monoclinic PaRbCs$_{2}$S$_{4}$ (No. 10) | ML-r2SCAN+rVV10 | frequency of the uppermost LO branch as q → 0 331 1/cm
triclinic K$_{2}$Hf$_{3}$O$_{8}$ (No. 2) | ML-DFT (r2SCAN) | frequency of the uppermost LO branch as q → 0 913 1/cm
tetragonal Ag2BeSiS4 (I-42m) | ML-DFT (r2SCAN) | frequency of the uppermost LO branch as q → 0 595 1/cm
Dy2Mo3O12 (C2/c) | ML-DFT (r2SCAN) | frequency of the uppermost LO branch as q → 0 968 1/cm
monoclinic NbScO$_{4}$ (No. 13) | ML-DFT (r2SCAN) | frequency of the uppermost LO branch as q → 0 844 1/cm
monoclinic ScAgBaSe$_{3}$ (No. 11) | ML-DFT (r2SCAN) | frequency of the uppermost LO branch as q → 0 265 1/cm
Sr3Al2N4 (C2/c) | ML-DFT (r2SCAN) | frequency of the uppermost LO branch as q → 0 740 1/cm
orthorhombic W$_{3}$Ac$_{2}$O$_{12}$ (No. 63) | ML-DFT (r2SCAN) | frequency of the uppermost LO branch as q → 0 967 1/cm